Estimates, from a fitted model

ML-estimated band gap energy [electron-volts]:
silver zinc sulfide (Ag2ZnS2) (P2_1/c) | 1.71
Cs2CrTeO6 | 2.21
strontium magnesium chromium oxide (Sr2MgCrO6) | 1.52
calcium vanadium zinc oxide (Ca2V2ZnO8) | 3.08
CdS0.64Se0.36 | 2.10
Ba2.7Ca0.3SbN | 1.06
BaLu2Ni0.4Cu0.6O5 | 2.22
Bi2Se1.24O1.76 | 0.87
beryllium magnesium oxide (Be0.09Mg0.91O) | 7.66
Ca1.3Sr0.7CdP2 (Cmc21) | 1.87
CdI1.84Br0.16 | 3.39
ScZn2F7 | 7.98
V2Se3 | 0.47
Cl1 O2 Sm1 Sr1 | 5.07
F1 N1 Si1 | 6.93
barium zirconium tin oxide (Ba2ZrSnO6) | 4.53
Cl2 H6 P2 Zn1 | 5.11
La6Sn6PRhO25 | 3.12
Li1 S4 Si1 Y1 | 3.62
CuSbPbS0.57Se2.43 | 0.91
Co2 Cs3 S6 Sb1 | 1.67
Zn3Bi4Te12Hg3 | 0.62
Zr2As4Br2O11 | 4.17
zinc indate (Fd-3m) | 3.11